Machine-learning estimates, not calculations

compound; space group; system; method; result
rutile TiO2; -; Sc(Ti)-Fe(i) pair; ML-HSE06; binding energy (neutral pair from neutral constituents, isolated defects minus complex) 3.02 eV
GaN; -; pair made of a Ga monovacancy and interstitial vanadium; estimated HSE06; binding energy ((V(Ga)–vanadium(i))²⁺ from V(Ga)⁰ + vanadium(i)²⁺, isolated defects minus complex) 4.41 eV
hexagonal GeO2; -; V(O)-Mn(i) pair; ML-predicted HSE06; binding energy ((V(O)–Mn(i))⁴⁺ from V(O)²⁺ + Mn(i)²⁺, isolated defects minus complex) -1.75 eV
GaAs; -; C(As)-N(i) pair; surrogate HSE06; binding energy ((C(As)–N(i))⁰ from C(As)⁻ + N(i)⁺, isolated defects minus complex) 1.22 eV
zinc blende SiGe; F-43m, #216; B(Si)-Ca(Ge) pair, ordered mixed crystal; ML-estimated HSE06; binding energy ((B(Si)–Ca(Ge))⁺ from B(Si)⁻ + Ca(Ge)⁺ + h⁺, isolated defects minus complex) 0.96 eV
monoclinic ZrO2; P21/c; La on Zr's site next to interstitial Na; ML-estimated HSE06; binding energy (neutral pair from neutral constituents, isolated defects minus complex) 4.73 eV
β-Si3N4; -; Al(Si)-Al(Si) pair; surrogate HSE06; binding energy ((Al(Si)–Al(Si))⁺ from Al(Si)⁰ + Al(Si)⁰ + h⁺, isolated defects minus complex) 0.33 eV
monoclinic HfO2; P21/c; Ta on Hf's site next to interstitial Cu; ML-estimated HSE06; binding energy (neutral pair from neutral constituents, isolated defects minus complex) 0.66 eV
2H-WS2; P63/mmc; Cd on W's site next to Ti on W's site; ML-predicted HSE06; binding energy (n-type limit, E_F = E_c, isolated defects minus complex) -1.82 eV
monoclinic Ga2O3; -; Cd(Ga)-Zn(Ga) pair; surrogate HSE06; binding energy ((Cd(Ga)–Zn(Ga))⁻ from Cd(Ga)⁻ + Zn(Ga)⁰, isolated defects minus complex) 0.23 eV
α-quartz SiO2; P3_221, #154; Sb(Si)-Be(i) pair; estimated HSE06; binding energy (neutral pair from neutral constituents, isolated defects minus complex) 2.38 eV
sapphire (Al2O3); -; Ge(Al)-W(Al) pair; estimated HSE06; binding energy ((Ge(Al)–W(Al))³⁺ from Ge(Al)⁺ + W(Al)²⁺, isolated defects minus complex) -0.82 eV